Surrogate-model predictions

C in Fd-3m, As on C's site next to In on C's site by estimated HSE06 → binding energy Eb (> 0 is attractive) for (As_C–In_C)^{2+} from As_C^{+} + In_C^{+} -0.5 eV
h-BN, B on N's site next to Zn on B's site by estimated HSE06 → binding energy Eb (> 0 is attractive) for Fermi level at the conduction band minimum -1.28 eV
baddeleyite-type hafnium(IV) oxide, H_i-Fe_i by estimated HSE06 → binding energy Eb (> 0 is attractive) for (Fe_i–H_i)^{3-} from Fe_i^{2-} + H_i^{-} -0.01 eV
ZB gallium monoarsenide, Mn_i-Cl_i by surrogate HSE06 → binding energy Eb (> 0 is attractive) for (Cl_i–Mn_i)^{+} from Cl_i^{0} + Mn_i^{+} 0.88 eV
4H-carborundum, Cr_i-F_C by surrogate HSE06 → binding energy Eb (> 0 is attractive) for neutral defects 2.62 eV
diamond cubic elemental silicon, O_Si-C_Si by ML-HSE06 → binding energy Eb (> 0 is attractive) for neutral defects 1.15 eV
sapphire (aluminum(III) oxide), Ca_Al-Be_Al by surrogate HSE06 → binding energy Eb (> 0 is attractive) for Fermi level at the conduction band minimum -0.29 eV
indium gallium zinc oxide in P2/m, no. 10, O_i-Ba_In, ordered arrangement of the alloy atoms by ML-HSE06 → binding energy Eb (> 0 is attractive) for (Ba_In–O_i)^{0} from Ba_In^{0} + O_i^{0} 0.89 eV
β-trisilicon tetranitride, Mn_i-Li_i by ML-predicted HSE06 → binding energy Eb (> 0 is attractive) for neutral defects 1.66 eV
monoclinic gallium sesquioxide, Ti_Ga-Fe_Ga by ML-estimated HSE06 → binding energy Eb (> 0 is attractive) for neutral defects 0.29 eV
rhombohedral perovskite lanthanum aluminium oxide, Fe_i-Ti_Al by ML-predicted HSE06 → binding energy Eb (> 0 is attractive) for Fermi level in the middle of the gap 0 eV
wurtzite gallium mononitride, Na_i-Na_Ga by ML-predicted HSE06 → binding energy Eb (> 0 is attractive) for neutral defects 3.58 eV
wurtzite aluminium nitride in P63mc, no. 186, Li_Al-Ag_Al by estimated HSE06 → binding energy Eb (> 0 is attractive) for Fermi level in the middle of the gap -1.11 eV